Output of a DFT surrogate for known or invented materials (not calculations):

compound  space group  system  theory  remark  result
KTaO3/NaTa0.5Sb0.5O3 on PbHf0.75Ti0.25O3(001)  -  -  an ML model of a dielectric-dependent hybrid+SOC  this method failed a lab check  hole barrier from the first layer into the second 0.4 eV
HfGa2 on CdTe(001)  -  -  ML-r2SCAN with HSE06 band edges  this method failed a lab check  electron barrier 0.5 eV
amorphous Ta20.4Hf6.3Si3.3O70.1  -  -  ML-r2SCAN with HSE06's shift  a learned potential made the glass; this method failed a lab check  predicted Tauc gap 4.8 eV
Pb6CdTeO10  C2221  (110) surface, from the bulk band edges  ML-HSE06  -  ionization energy 5.7 eV
amorphous Mo52Lu24Ti24 oxide  -  -  ML-r²SCAN  a learned potential made the glass  static dielectric constant 15
monoclinic RbH2PO3Se  Cm  -  ML-HSE06  -  predicted band gap 5.1 eV
Gd on F-terminated diamond(001)  -  -  ML-r²SCAN  -  interface energy -3.8 J/m²
Sr2BaSi3  Fmmm  (111) surface  ML-r²SCAN  -  work function 2.6 eV
Cd(0001)/ZrNCl monolayer junction  -  -  ML-r2SCAN+rVV10 with HSE06 band edges  this method failed a lab check  electron barrier 0.1 eV
monoclinic BiTi(PO4)3(10-3) slab  Pc  -  ML-r²SCAN  -  surface energy 0.8 J/m2
SrAu2S4  I41/a  S on Au's site  ML-HSE06  further charges may be stable  transition level above valence band (0/-1) 1.4 eV
triclinic MgGaAt5  P-1  -  ML-r²SCAN  -  predicted band gap 1.7 eV
orthorhombic K2NaGaAs2  Ibam  -  ML-r2SCAN+rVV10  -  mean lattice thermal conductivity with one isotope of each element at 300 K by the Boltzmann equation in r2SCAN 2.0 W/(m K)
hexagonal Ba7Zn7InAu3  P63/mmc  -  ML-r²SCAN  -  energy of formation -0.4 eV/atom
CaYNiB5C5  P63mc  -  ML-r²SCAN  -  shear modulus 130 GPa
orthorhombic NiVO3  Pbcm  -  ML-HSE06 with spin-orbit coupling  -  predicted band gap 2.6 eV